According to ML-r2SCAN with HSE06 band edges, a Nd atom occupying a Zn lattice site in ordered Mg₀.₁₂₅Zn₀.₈₇₅O (Cm) (remark: further charges may be stable; 4f levels left out) has a transition level above valence band (+1/0) of 2.77 eV.
At the ML model of a dielectric-dependent hybrid + spin-orbit coupling level, the β-Al₀.₅In₀.₂₅Ga₁.₂₅O₃–β-Ga₀.₇₅Al₁.₂₅O₃ heterointerface (substrate: β-Lu₂O₃(001)) (remark: this method failed a lab check) shows an electron barrier from the first layer into the second of 0.86 eV.